Compound, Theory, Remark, Barrier height for electrons going from the first layer to the second layer [eV]
interface of Si0.4375Ge0.4375Sn0.125 with Hg0.4375Zn0.5625S on Si0.5Ge0.5(001), ML-HSE06+SOC, this method failed a lab check, -0.52